Estimates, from a fitted model

For each compound: ML-estimated volume modulus [GPa]; ML-estimated formation energy [eV/atom]; ML-estimated thermal conductivity [W/(m K)]; ML-estimated coefficient of linear thermal expansion [10⁻⁶ K⁻¹]
trigonal Fe5Pb [P-3m1, trigonal]: 110, 0.13, 15.9, 13.4
La2Sc3H10: 76, -0.69, 33.8, 13.6
LiP(SiO3)2: 59, -2.79, 3.36, 12.2
SrCl0.8Br0.2F: 56, -3.57, 1.51, 24.3
Cs2Cd3TeS3: 25, -0.99, 0.62, 20.2
Sr(RhSb3)4: 90, -0.42, 2.33, 10.9
Ca3Sb2Br3F9: 33, -2.89, 0.98, 21.6
Gd6Mg2GeO13: 140, -3.46, 2.20, 9.3